triclinic Rb4CdV5O15F in P-1 | ML-r²SCAN | electron–LO-phonon coupling constant α_e 13.3
orthorhombic RbCu2VSe4 in Ama2 | ML-r²SCAN+rVV10 | energy of formation including the spin-orbit interaction -0.81 eV/atom